Properties predicted by machine learning for real and hypothetical materials (not calculations)

[ML-r2SCAN+rVV10] Hf6Ir3O34Tc4Zn5 (space group I2_12_12_1): B_0 = 201 GPa
[ML-r2SCAN meta-GGA] intermetallic In4CoGa3 (space group Im-3m): B_0 = 61 GPa
[ML-DFT (PBEsol)] Cs7BaPd12S16 (space group Cm): B_0 = 27.1 GPa
[ML-DFT (PBEsol)] Sr6NiIn2 (space group P-62m): B_0 = 23.3 GPa
[ML-r2SCAN meta-GGA] intermetallic Pd2TiIn (space group Fm-3m): B_0 = 157 GPa
[ML-r2SCAN meta-GGA] YPt4In4 (space group P63/mmc): B_0 = 128 GPa
[ML-r2SCAN+rVV10] lithium calcium phosphide (LiCa14P25) (space group P1): B_0 = 55 GPa
[ML-r2SCAN+rVV10] As6Au13Rb9Sr2Te4 (space group P-1): B_0 = 25.0 GPa